Ag<sub>2</sub>AlBSe<sub>4</sub> in No. 82 by ML-r2SCAN+rVV10 => effective mass of electrons 0.18 m0
amorphous Ga–Si–Se–S (10 at.% Ga, 7 at.% Si, 75 at.% Se and 8 at.% S) by ML-r2SCAN+D3 (remark: a learned potential made the glass) => per-atom formation energy -0.2 eV atom⁻¹
omega-Ti, dilute limit of Al doping by ML-r2SCAN => heat of solution with respect to the pure elemental solute -0.9 eV
two-layer FeOBr by ML-r2SCAN+rVV10 (remark: this method failed a lab check) => work of separation 0.23 J/m^2
V<sub>3</sub>B<sub>2</sub>/In<sub>2</sub>AsP(001) contact by ML-r2SCAN => areal energy density of the interface 1.0 J/m^2
monolayer GaTe in contact with NbSe<sub>2</sub> by ML-r2SCAN+rVV10 => unrelaxed W<sub>sep</sub> 0.3 J/m^2
Ag<sub>2</sub>Co<sub>3</sub>O<sub>14</sub>P<sub>4</sub> in No. 2 by ML-HSE06 => high-frequency relative permittivity 3.1
F<sub>6</sub>HgNaRb in No. 149 by ML-r2SCAN => hole eff. mass 33 m0
HCl in Cmc21, (021) surface by ML-r2SCAN => surface energy per unit area 0.0 J/m^2
ZnSe/Zn<sub>0.8125</sub>Cd<sub>0.1875</sub>S<sub>0.25</sub>Te<sub>0.75</sub> heterojunction, pseudomorphic on GaAs(001) by ML-HSE06 + spin-orbit coupling (remark: this method failed a lab check) => conduction band offset (Zn<sub>0.8125</sub>Cd<sub>0.1875</sub>S<sub>0.25</sub>Te<sub>0.75</sub> relative to ZnSe) 0.2 eV
Ba2Ca3MgVAs3O16 in P21/m by ML-r2SCAN+U => bulk modulus K 82 GPa
Ba4Mn4(As2NO6)(As2O7)3 in P1 by ML-r2SCAN+U => heat of formation -2.0 eV atom⁻¹
ZnPd7S16O40 in P-1 by ML-HSE06+D3 => estimated band gap 2.7 eV
SrCd5Se6 in P31m by ML-r2SCAN+rVV10 => bulk modulus K 49 GPa
half-Heusler PtSbY, vacancy on the Y sublattice, in the growth that favours it most by ML-r2SCAN with HSE06 band edges (remark: further charges may be stable) => formation energy with the Fermi level at midgap 1.2 eV
Gd2U2As2Rh3Se12 in Imm2 by ML-r2SCAN => shear modulus G 35 GPa
Pt7Lu in Fm-3m, (111) surface by ML-RPBE => E<sub>ad</sub> of Cl using RPBE -1.0 eV
BiDyPd in No. 216, Bi-site vanadium by ML-HSE06 (remark: further charges may be stable; 4f levels left out) => trap level E<sub>t</sub> − E<sub>v</sub> (0/1-) 0.0 eV
NbAl<sub>3</sub>/CdTe(001) contact by ML-r2SCAN with HSE06 band edges (remark: this method failed a lab check) => Schottky barrier height for electrons 0.3 eV
ZrTh<sub>3</sub>(001) [P2<sub>1</sub>/m] covered by hexagonal Ta<sub>2</sub>AlC(0001) by ML-r2SCAN+rVV10 (remark: this method failed a lab check) => work of separation 3.6 J/m^2
monolayer ZrNCl in contact with PdBi<sub>2</sub> by ML-r2SCAN+rVV10 => unrelaxed W<sub>sep</sub> 0.3 J/m^2
Pt<sub>3</sub>S<sub>8</sub>Ta<sub>2</sub> in No. 55 by ML-r2SCAN => bulk modulus K 34 GPa
Co<sub>2</sub>RhW in No. 166 by ML-r2SCAN => direction-averaged coefficient of linear thermal expansion (CLTE) at 300 K 9 ppm/K
rhombohedral TlAlCl6 (thallium aluminum chloride) in R-3, no. 148 by ML-HSE06 => estimated band gap 2.8 eV
Ba<sub>3</sub>CaCl<sub>4</sub>Se<sub>8</sub> in No. 113 by ML-r2SCAN => r2SCAN high-frequency relative permittivity 4.9
Nb9O21(AsO4) in I-4, (101) surface by ML-r2SCAN => surface energy per unit area 1.0 J/m^2
In2PaNbO8 in Cmmm by ML-r2SCAN+U and HSE06 => high-frequency relative permittivity 4.5
amorphous Mg–Se (12 at.% Mg and 88 at.% Se) by ML-r2SCAN+rVV10 (remark: a learned potential made the glass) => energy of formation ΔE<sub>f</sub> -0.1 eV atom⁻¹
Hf<sub>3</sub>Rh<sub>5</sub>/β-Ga<sub>2</sub>O<sub>3</sub>(010) contact by ML-r2SCAN with HSE06 band edges (remark: this method failed a lab check) => Schottky barrier height for electrons 0.3 eV
two-layer Nb<sub>3</sub>ISe<sub>8</sub> by ML-r2SCAN+rVV10 (remark: this method failed a lab check) => work of separation 0.31 J/m^2
B<sub>5</sub>C<sub>2</sub>SeTi<sub>6</sub>Zr<sub>2</sub> in No. 156 by ML-r2SCAN => ω<sub>p</sub> 2.8 eV
antiperovskite Ti<sub>3</sub>InN(111) on a rhombohedral AlF<sub>3</sub>(11-20) substrate by ML-r2SCAN+rVV10 with HSE06 band edges (remark: this method failed a lab check) => Schottky barrier height for electrons 2.9 eV